Estimates, from a fitted model

For each compound: ML-estimated shear modulus G [GPa]; ML-estimated bulk modulus [GPa]; ML-estimated thermal conductivity [W/(m K)]; ML-estimated hardness [GPa]; ML-estimated Young modulus [gigapascals]
Ti₀.₈₅Cr₀.₁₅, 46 110 13.4 2.8 120
I4₁/acd CsGe₂BO₆, 43 76 2.47 8 110
Sr₀.₂Ca₀.₈Al₂Ge₂, 40 62 4.45 4.5 90
Na6Mg3As4, 19 32.7 2.67 2.4 46
Al₀.₈Co₆.₂₅₆₈Ir₀.₀₆₃₂W₀.₈₈, 100 212 20.5 5.0 270
Rb₂Ca₆O₇, 44 82 3.89 3.7 110
Si2Ga, 44 78 30.4 6.0 110
Fm3̄m TiW₀.₉₁N₀.₀₉, 90 211 19.3 7.0 220
ZnInAgSe₃, 18 51 0.90 1.6 49
CrPd₃, 64 167 27.4 2.2 180
PrScMnSi₃, 70 102 2.71 7.9 170
Ga0.1Si0.9C, 170 209 104 27 400
SrMnO₂.₇S₀.₃, 44 102 1.97 5.0 110
Ti₀.₇₅V₀.₂₅C₀.₉₃, 200 252 30.6 32 470
CuFe₀.₉₈Mn₀.₀₂O₂, 47 152 6.6 5.2 130
K₂NaBAs₂, 9 18.0 1.38 1.7 22
Ho₄O₇, 68 155 8.9 7.9 180
Rh₃Si₄, 90 185 19.6 11 220
RbAgICl, 7.0 18.6 0.302 0.34 19
NbAl, 80 152 32.3 8 210
Nd₂BaY₂O₇, 66 127 1.73 7.5 160
CsZnF3, 23 43.3 2.01 1.9 58
Mn₂.₄₃Fe₀.₄₇Sr₀.₀₃Ca₀.₀₉Al₁.₉₈Si₃O₁₂, 100 178 4.27 14 230
Mn₂.₄In₀.₁Ga₀.₉, 60 99 8.0 5.6 150
Fe₄Nb₇Ta₈, 73 211 19.2 9 200
TiC₄N₄H₁₀, 9 11.6 3.00 1.8 22
CaSiAs2, 25 55 5.0 5.3 62
Fe₄.₆Cr₀.₄Ge₃, 59 146 3.36 5.8 160
Cu3Mn5Sn4, 40 73 11.1 3.2 100
Ag₀.₉₈Cu₀.₀₂Cl, 7.7 43.0 0.71 0.11 20
Cd₂Fe, 29 74 21.5 1.9 80
F₄HY, 30 72 4.23 2.3 79